Q: What does ML-DFT (r2SCAN) give for orthorhombic Rh3CoIn7Sc2Mg9 (Cmcm)?
A: The plasma frequency is 3.1 eV.

Task: estimate the ML-DFT (r2SCAN) result for LaRe4Ge2 (P63/mmc).
Answer: plasma frequency 3.4 eV